Calculated results with some random noise added

When S in interstitial configuration in charge state 0 in GaSb (F-43m) (zinc-blende) is calculated with approximate r2SCAN (remark: The final single points moved r2SCAN's barrier by -0.23 eV, so it depends on the k-points, or on which electronic state a run finds), the migration enthalpy (in all three dimensions) is 1.12 eV.
We ran approximate r2SCAN on S(O) diffusing via V(O) carrying total charge +2 in θ-Al2O3 and found that its energy barrier for diffusion (excluding formation) (along [0 1 0]) is 2.13 eV.
We ran approximate HSE06 on F interstitial [-1] in BAs (zinc-blende) and found that its long-range migration barrier (in all three dimensions) is 1.17 eV.
We ran approximate HSE06 on W_int(+6) in TiO2 (anatase) (remark: In r2SCAN a form with the displaced host atom further from the guest, or the host further rearranged, lies up to 0.5 eV below the lowest compact form) and found that its migration barrier (in all three dimensions) is 2.38 eV.
We ran approximate r2SCAN on O interstitial in the 0 charge state in wurtzite AlN and found that its rate-limiting migration barrier (in all three dimensions) is 1.79 eV.
When interstitial helium diffusion in YF3 (Pnma) (orthorhombic, charge 0) is calculated with approximate r2SCAN, the activation energy for migration (along [0 1 0]) is 0.03 eV.
When the +2 state of the interstitial Sn atom in Cu2O (Pn-3m) (cuprite) is calculated with approximate r2SCAN, the migration barrier (in all three dimensions) is 0.19 eV.
We ran approximate HSE06 on the +1 state of the interstitial Cu atom in GeO2 (α-quartz) and found that its migration enthalpy (along [0 0 1]) is 0.05 eV.
We ran approximate HSE06 on interstitial Ta carrying total charge 0 in 4H-SiC (unpaired electrons: 1) and found that its migration barrier (within the (0 0 1) plane) is 1.97 eV.
We ran approximate r2SCAN on titanium migration by the interstitial mechanism in CdTe (F-43m) (zinc-blende, charge +2, unpaired electrons: 2) and found that its migration energy (in all three dimensions) is 0.61 eV.
When Li_int^+1 in GaN (P63mc) (wurtzite) is calculated with approximate HSE06, the rate-limiting migration barrier (along [0 0 1]) is 0.98 eV.
When Ge_Ga + V_Ga complex with charge -2 in zinc-blende GaP is calculated with approximate HSE06, the diffusion barrier (in all three dimensions) is 2.94 eV.
We ran approximate r2SCAN on interstitial Ar diffusion in BN (P63/mmc) (hexagonal, charge 0) and found that its activation energy for migration (within the (0 0 1) plane) is 0.42 eV.
We ran approximate r2SCAN on Sc-site Al with an adjacent Sc vacancy with charge -3 in Sc2O3 (Ia-3) (bixbyite) and found that its long-range migration barrier (in all three dimensions) is 2.48 eV.
We ran approximate r2SCAN on the Ru interstitial with charge +2 in ZrSiO4 (I41/amd) (zircon-type) (remark: At the highest saddle the closed shell isn't the lowest electronic state; If the spin changes on the way, to 2 unpaired electrons, the barrier in r2SCAN could be as low as 1.82 eV; If the spin changes on the way, to 2 unpaired electrons, the barrier in HSE06 could be as low as 1.93 eV) and found that its kinetic barrier to long-range diffusion (along [0 0 1]) is 2.28 eV.
When interstitial Ag atoms carrying total charge 0 in HfO2 (polar orthorhombic, unpaired electrons: 1) is calculated with approximate r2SCAN, the kinetic barrier to long-range diffusion (along [0 0 1]) is 1.5 eV.